# Output of a DFT surrogate for possibly hypothetical materials (not simulated directly)

Calculations on Zr₂Rh in contact with Si(111), with segregated Ir with ML-r2SCAN yield a specific interface energy γi of -0.9 J/m2.
Calculations on ScRh₃ in contact with InGaAs₂(110) with ML-r2SCAN yield a specific interface energy γi of 0.0 J/m2.
Calculations on TiAl in contact with Si(110) with ML-r2SCAN yield a specific interface energy γi of 0.2 J/m2.
With ML-r2SCAN, we obtain for VIr in contact with InGaP₂(001) a specific interface energy γi of 0.7 J/m2.
Calculations on Sc3In on InAlP2(001) with ML-r2SCAN yield a specific interface energy γi of -1.4 J/m2.
Calculations on MgIn on In2AsP(001) with ML-r2SCAN yield a specific interface energy γi of 0.2 J/m2.
Calculations on Mo2C on O-terminated diamond(110) with ML-r2SCAN yield a specific interface energy γi of 0.4 J/m2.
Calculations on Nb₃In in contact with Cd₂SeTe(110) with ML-r2SCAN yield a specific interface energy γi of 0.6 J/m2.
Calculations on NbCr₂ in contact with AlP(001) with ML-r2SCAN yield a specific interface energy γi of 0.8 J/m2.
With ML-r2SCAN, we obtain for VPd₂ in contact with H-terminated diamond(100) a specific interface energy γi of 1.8 J/m2.
With ML-r2SCAN, we obtain for V₃Pd in contact with Si(111), with segregated Pt a specific interface energy γi of -0.5 J/m2.
With ML-r2SCAN, we obtain for NiAl in contact with c-BN(110) a specific interface energy γi of 3.8 J/m2.
Calculations on IrSn on AlAs(001) with ML-r2SCAN yield a specific interface energy γi of 0.8 J/m2.
Calculations on ScPt₃ in contact with AlGaN₂(0001) with ML-r2SCAN yield a specific interface energy γi of 1.2 J/m2.
Calculations on TaB in contact with CdSe(0001) with ML-r2SCAN yield a specific interface energy γi of 1.6 J/m2.
With ML-r2SCAN, we obtain for α-FeSi₂ in contact with AlP(001) a specific interface energy γi of 1.7 J/m2.
With ML-r2SCAN, we obtain for ZrRu₂ in contact with ZnTe(001) a specific interface energy γi of 0.6 J/m2.
With ML-r2SCAN, we obtain for Pd₂Ge in contact with Si(111), with segregated C a specific interface energy γi of 0.7 J/m2.
With ML-r2SCAN, we obtain for PdIn in contact with ZnS(110) a specific interface energy γi of 1.0 J/m2.
Calculations on ZrIr₃ in contact with β-Ga₂O₃(010) with ML-r2SCAN yield a specific interface energy γi of 1.1 J/m2.
Calculations on WNi4 on AlGaAs2(110) with ML-r2SCAN yield a specific interface energy γi of 0.9 J/m2.
With ML-r2SCAN, we obtain for Ir₂Si in contact with ZnO(000-1) a specific interface energy γi of 0.5 J/m2.
With ML-r2SCAN, we obtain for YPb2 on GaN(0001) a specific interface energy γi of 0.6 J/m2.
With ML-r2SCAN, we obtain for CaMg₂ in contact with 6H-SiC(000-1) a specific interface energy γi of 1.2 J/m2.